Estimated by a model fitted to DFT

We ran surrogate HSE06 on Cd_Si + V_Si complex with charge -1 in SiC (3C) and found that its migration barrier is 4.59 eV.